PtMoV3Y3 in Pm, monoclinic by ML-DFT (r2SCAN) => Poisson ratio 0.32
Mg3Au2Zn9 in Immm by ML-DFT (r2SCAN) => Poisson ratio 0.33
AuNi2Sc3 in P4/mmm, tetragonal by ML-DFT (r2SCAN) => Poisson ratio 0.33
RhIn4Zn4Mn2 in I4mm, tetragonal by ML-DFT (r2SCAN) => Poisson ratio 0.30
Y4Th2Nb3Ru3 in P2 by ML-DFT (r2SCAN) => Poisson ratio 0.35
W3In2Cr2Zn2O16 in P-1, triclinic by ML-r2SCAN+U => Poisson ratio 0.30
Pd2Ir4Cu4Sc9O in P4/mmm, tetragonal by ML-DFT (r2SCAN) => Poisson ratio 0.33
CuCaF6 in R-3m, rhombohedral by ML-DFT (r2SCAN) => Poisson ratio 0.37
Zn2SiGePt3 in R3m, rhombohedral by ML-DFT (r2SCAN) => Poisson ratio 0.39
InNaSiO4 in Pnma, orthorhombic by ML-DFT (r2SCAN) => Poisson ratio 0.28
Zn2Au7Ag in I4/mmm, tetragonal by ML-DFT (r2SCAN) => Poisson ratio 0.43
Ir5VTi6 in Cmmm, orthorhombic by ML-DFT (r2SCAN) => Poisson ratio 0.33
WIn10Y5N17 in Cmcm, orthorhombic by ML-DFT (r2SCAN) => Poisson ratio 0.29
LaScO3 in Pnma by ML-DFT (r2SCAN) => Poisson ratio 0.28
ZnY5 in P4/mmm, tetragonal by ML-DFT (r2SCAN) => Poisson ratio 0.24
Cr3AgO8 in C2/m, monoclinic by ML-r2SCAN+U => Poisson ratio 0.26
Li2CuO2 in I4/mmm by ML-DFT (r2SCAN) => Poisson ratio 0.27
GaZr5Sb3 in P6_3/mcm, hexagonal by ML-DFT (r2SCAN) => Poisson ratio 0.25
Sn4Rh2Y3 in C2/m, monoclinic by ML-DFT (r2SCAN) => Poisson ratio 0.31
Sc5Si2Te2 in Cmce, orthorhombic by ML-DFT (r2SCAN) => Poisson ratio 0.25
Pt2LaCaAs2 in P-3m1, trigonal by ML-DFT (r2SCAN) => Poisson ratio 0.32
Ba3SiO in C2/m, monoclinic by ML-DFT (r2SCAN) => Poisson ratio 0.30
RaZnCO3F2 in P6_3/m, hexagonal by ML-DFT (r2SCAN) => Poisson ratio 0.29
GaNbAu2 in Fm-3m, cubic by ML-DFT (r2SCAN) => Poisson ratio 0.44